Task: estimate the ML-r2SCAN shifted to the HSE06 gap+SOC result for triclinic Cs2W3O8(TeO3)2 (space group P-1, triclinic).
Answer: efficiency of an ideal solar cell 0.5 μm thick by direct absorption 0.0 %

Task: estimate the ML-r²SCAN result for MgSnF6 (space group R-3).
Answer: longitudinal sound speed 3.99 km/s

Task: estimate the ML-HSE06, on the structure from r2SCAN+U, of the electrons alone, at long wavelengths result for tetragonal gadolinium uranium oxide Gd2UO6 (space group I41/acd, tetragonal).
Answer: birefringence 0.035

Task: estimate the ML-r²SCAN result for tetragonal Nb-V-Ga compound Nb2VGa2 (space group P4/mbm, tetragonal).
Answer: absorption of a small sphere in water (700 to 1350 nm) 4.91 μm²/μm³

Task: estimate the ML-r²SCAN result for orthorhombic Ti-Co-Mg compound TiCo4Mg (space group P21212, orthorhombic).
Answer: states at Fermi level 0.86 per eV per atom

Task: estimate the ML-r²SCAN result for cubic scandium cobalt nickel silicide ScCoNiSi2 (space group Pm-3m, cubic).
Answer: interband ε2 (2 eV) 13.9

Q: What does ML-r2SCAN+rVV10 give for triclinic C16H17AlBrNAs (space group P-1, triclinic)?
A: The distance to the next valence band is 0.107 eV.

Task: estimate the ML-r²SCAN result for monoclinic Nb-Sc-Al compound NbSc3Al2 (space group C2/m, monoclinic).
Answer: mean sound speed 3.79 km/s